Machine-learning estimates, not calculations

monoclinic HfO2, Ta on Hf's site next to interstitial Li; estimated HSE06; pair binding energy at total charge +2: -0.13 eV
4H-SiC, nearest-neighbour pair of a single As atom replacing Si and Ga at a site normally held by C; ML-predicted HSE06 (remark: shallow levels aren't counted); location of ε(+2/+1) above the valence band edge: 0.12 eV